ML-r²SCAN predicts that the (013) surface of Hf6 Mo1 Pd1 V16 (space group Immm) has a WF of 3.8 eV.
ML-r2SCAN with HSE06 band edges gives the CoGa3/SiGe(110) metal-semiconductor junction (remark: this method failed a lab check) an electron barrier height of 0.7 eV.
ML-r2SCAN+rVV10 gives Ga5 Sr1 (space group P6/mmm) a Drude plasma energy ħΩ_p of 6.8 eV.
ML-r²SCAN predicts that As1 Ga1 Ge1 Si1 (space group I2_12_12_1) has an E_form of -0.2 eV/atom.
ML-r2SCAN+rVV10 predicts that anticotunnite Cs2S has a hole effective mass of 2.5 m0.
ML-r²SCAN gives Co5 Fe3 Ge2 N12 Y2 (space group I4/m) a G of 76 GPa.
ML-r²SCAN predicts that the (001) surface of Zr5Ag3 (space group P4/mmm) has a WF of 4.1 eV.
ML-r²SCAN gives Cr4Si3 (space group P-1) a bulk modulus B_0 of 122 GPa.
ML-r2SCAN, quasi-harmonic to first order predicts that Al2 Si2 Tm1 (space group P4/mbm) has a r²SCAN orientation-averaged coefficient of linear thermal expansion at 300 K of 13 ppm/K.
ML-r2SCAN with HSE06 band edges gives the TaNi3/GaN(000-1) metal-semiconductor junction (remark: this method failed a lab check) an electron barrier height of 1.1 eV.
ML-r²SCAN predicts that As1 B2 Ir5 Sc2 (space group P4/mbm) has a Drude plasma energy ħΩ_p of 3.7 eV.
ML-r2SCAN+rVV10 with HSE06 band edges predicts that the Cu(110)–monolayer WSSe (Se side down) interface (remark: this method failed a lab check) has an electron barrier height of 0.8 eV.